Estimated by a model fitted to DFT

## α-Al2O3, single Sr atom replacing Al and N at an interstitial site on neighbouring sites
ML-estimated HSE06 results
remark: shallow levels aren't counted
E_C − ε(-1/-2): 3.81 eV

## BN in F-43m, first-neighbour pair formed by the H_i defect and substitutional Mn on the B site
estimated HSE06 results
remark: shallow levels aren't counted
transition level below conduction band (0/-1): 0.92 eV

## 4H-SiC in P63mc, Nb occupying one Si site adjacent to Pt on the C sublattice
ML-predicted HSE06 results
remark: shallow levels aren't counted
transition level below conduction band (+1/0): 1.54 eV

## wurtzite GaN, Re on Ga's site next to Zr on Ga's site
ML-predicted HSE06 results
remark: shallow levels aren't counted
transition level below conduction band (+4/+3): 3.06 eV

## wurtzite ZnO in P63mc, vacant oxygen site next to a zinc interstitial
ML-predicted HSE06 results
remark: shallow levels aren't counted
transition level below conduction band (+4/+2): 2.11 eV

## polar orthorhombic HfO2 in Pca21, complex of F substituting for O and P substituting for O
ML-predicted HSE06 results
remark: shallow levels aren't counted
transition level below conduction band (0/-2): 0.56 eV

## rhombohedral LaAlO3 in R-3c, substitutional C on the La site as a nearest neighbour of a single Zr atom replacing La
ML-estimated HSE06 results
remark: shallow levels aren't counted
transition level below conduction band (-2/-3): 0.7 eV

## α-BeO, one Ti atom in place of a host Be atom and one I atom in place of a host O atom on neighbouring sites
surrogate HSE06 results
remark: shallow levels aren't counted
transition level below conduction band (0/-1): 1.96 eV